Estimates, from a fitted model

Each compound, then its ML-estimated formation enthalpy [eV/atom]
Rh0.67Ru0.33 intermetallic | 0.00
La7C3 (Pnma) | -0.27
Cd6KAs5O19 | -1.59
rubidium europium hydride RbEu3H10 | -0.52
Ca4I6O | -2.10
La5P3 | -1.34
DyS3 | -1.54
K2Ge4H8S (Pnma) | -0.18
cesium ytterbium chloride CsYbCl4 | -2.53
BClO | -1.89
rubidium sodium selenide Rb3NaSe2 | -1.28
BrCaCeO4Si | -3.36
FeRh2 intermetallic | -0.08
YPd | -0.86
CeGa | -0.65
Sr3N2 | -0.70